Estimates, from a fitted model

# ML-estimated elastic constant C44 [GPa]; ML-estimated formation enthalpy [eV per atom]; ML-estimated atomic volume [Å³ per atom]; ML-estimated melting temperature T_m [K]
Nb0.22Cr2.78 100 0.06 12.34 1994
aluminum orthovanadate 62 -2.80 11.49 1476
PdFeIn6 40 -0.19 21.6 824
La4CdSeS6 32 -2.18 24.7 1715
intermetallic TiMg<sub>2</sub> 32 -0.01 20.6 1170
germanium carbide 180 0.12 11.92 2030
rubidium strontium fluoride 16 -3.67 20.1 1373
Mg0.99Mn0.01O2H2 22 -1.92 8.19 1013